Surrogate-model predictions

Crystal  Functional  Remark  Result
R-3m Ca2AsI(10-14) on F-43m ScNiBi(100)  estimated r2SCAN+rVV10  -  separation work 1.4 J m⁻²
LiBr(100) (Fm-3m)/TlInS2(0001) (P63/mmc) interface  estimated r2SCAN+rVV10  -  separation work 0.2 J m⁻²
Ccce AuSn4(010) on R-3m AgScO2(01-12)  estimated r2SCAN+rVV10  this method failed a lab check: work of separation  separation work 0.7 J m⁻²
Ni3C(01-12) (R-3c)/Ni2In3(01-11) (P-3m1) interface  estimated r2SCAN+rVV10  -  separation work 3.1 J m⁻²
Mo3B2(100) (P4/mbm)/Ag2F(01-11) (P-3m1) interface  estimated r2SCAN+rVV10  -  separation work 2.6 J m⁻²
Fm-3m Al(111) on P4/mmm CoPt(100)  estimated r2SCAN+rVV10  -  separation work 4.4 J m⁻²
Fm-3m SrS(100) on Cmcm BaZnOS(010)  estimated r2SCAN+rVV10  -  separation work 0.3 J m⁻²
V2AlC(0001) (P63/mmc)/SrAu2O4(110) (I41/a) interface  estimated r2SCAN+rVV10  this method failed a lab check: work of separation  separation work 5.9 J m⁻²
P6/mmm NbB2(0001) on Fm-3m Li3Sb(111)  estimated r2SCAN+rVV10  this method failed a lab check: work of separation  separation work 1.6 J m⁻²
Pd4Se(100) (P-421c)/LaCuO3(10-14) (R-3c) interface  estimated r2SCAN+rVV10  -  separation work 1.9 J m⁻²
I4/mmm VNi3(101) on P-6m2 InSe(0001)  estimated r2SCAN+rVV10  this method failed a lab check: work of separation  separation work 1.8 J m⁻²
K2Se(111) (Fm-3m)/KH(100) (Fm-3m) interface  estimated r2SCAN+rVV10  -  separation work 0.2 J m⁻²
CoAl(110) deposited on V-terminated SrVO3(001)  estimated r2SCAN+rVV10  this method has passed no lab check, and failed one on pairs that react  ideal work of separation (W_sep) 1.6 J m⁻²
Zr(0001) (P63/mmc)/SrCN2(11-20) (R-3m) interface  estimated r2SCAN+rVV10  this method failed a lab check: work of separation  separation work 1.5 J m⁻²
Sb(0001) (R-3m)/LiCl(100) (Fm-3m) interface  estimated r2SCAN+rVV10  this method failed a lab check: work of separation  separation work 0.3 J m⁻²
ZnWO4(111) (P2/c)/MgTe(10-10) (P63mc) interface  estimated r2SCAN+rVV10  -  separation work 0.6 J m⁻²
Pm-3m YPt3(110) on Aem2 Bi2TeO5(100)  estimated r2SCAN+rVV10  this method failed a lab check: work of separation  separation work 1.5 J m⁻²
P63/mmc Re(0001) on Fm-3m NbN(100)  estimated r2SCAN+rVV10  -  separation work 3.4 J m⁻²
NiMnSb(111) (F-43m)/TbZn(100) (Pm-3m) interface  estimated r2SCAN+rVV10  -  separation work 3 J m⁻²
Cr5B3(112) (I4/mcm)/Ba2NF(10-14) (R-3m) interface  estimated r2SCAN+rVV10  this method failed a lab check: work of separation  separation work 2.2 J m⁻²
TbZn(110) (Pm-3m)/KTaO3(110) (Pm-3m) interface  estimated r2SCAN+rVV10  this method failed a lab check: work of separation  separation work 1.7 J m⁻²
Mo3Ge(110) (Pm-3n)/RbHoS2(10-14) (R-3m) interface  estimated r2SCAN+rVV10  this method failed a lab check: work of separation  separation work 1.7 J m⁻²
Pd(111) on BaO-ended BaZrO3(001) (cubic perovskite structure)  estimated r2SCAN+rVV10  this method failed a lab check: a work of adhesion's change between two substrates  ideal work of separation (W_sep) 1 J m⁻²
InGaO3(0001) (P63/mmc)/Ga2AsP(001) (P-4m2) [zincblende (100)] interface  estimated r2SCAN+rVV10  -  separation work 1.8 J m⁻²